Ba3Fe3O5 in P-1 was studied in ML-r2SCAN, where its electron band mass equals 1.85 m_e.
C17H13Cl2BrO4 in P-1 was studied in ML-r2SCAN+rVV10, where its electron band mass equals 8.8 m_e.
Within ML-r2SCAN, Li6Gd2UP6 in P-31m, trigonal is found to have an electron band mass of 5.5 m_e.
Within ML-r2SCAN, Nd$_3$HoZr$_4$O$_{14}$ in R$\bar{3}$m is found to have an electron band mass of 0.90 m_e.
Within ML-r2SCAN+rVV10, CaInAsO in Pmc21 is found to have an electron band mass of 0.179 m_e.
Cs2PbTa6Cl18 in R-3 was studied in ML-r2SCAN, where its electron band mass equals 16.4 m_e.
Within ML-r2SCAN+rVV10, KAg2RhCl3F3 in P-1 is found to have an electron band mass of 1.69 m_e.
KCeCuTe3 in Cmcm was studied in ML-r2SCAN+rVV10, where its electron band mass equals 29 m_e.
Within ML-r2SCAN+rVV10, Cu2CdBr4 in I-42m is found to have an electron band mass of 0.265 m_e.
RaGa4O9 in P2/c was studied in ML-r2SCAN+U, where its electron band mass equals 0.74 m_e.
TlIn3S5 in P21/m was studied in ML-r2SCAN+rVV10, without spin-orbit coupling, over all directions, where its electron band mass equals 0.63 m_e.
Within ML-r2SCAN+U, V$_2$O$_3$F in Amm2 is found to have an electron band mass of 2.67 m_e.